# Properties predicted by machine learning for real and hypothetical materials (not calculations)

| compound | symmetry | system | method | remark | result |
|---|---|---|---|---|---|
| AuRhCl4 | C2/c | - | ML-r2SCAN+rVV10 | - | hole mass 2.65 m0 |
| Tl2IrF6 | P-3m1 | - | ML-r²SCAN | - | electron effective mass m* 33 m0 |
| Co2(OH)I | P2/c | O vacancy, in the growth limit that most favours this defect | ML-r2SCAN with HSE06 band edges | further charges may be stable | defect formation energy at mid-gap 1.78 eV |
| Ba4Ti2Sn2O11 | P1 | - | ML-r2SCAN+U | without LO-TO splitting | highest optical phonon frequency at Γ 747 cm^-1 |